Approximate values from a learned model for possibly hypothetical materials (not first-principles results)

[ML-DFT-r2SCAN] AgZn2InS4 [Aea2]: hole eff. mass = 0.9 m_e
[ML-DFT-r2SCAN] GaMoSbO6 [P42nm]: hole eff. mass = 9 m_e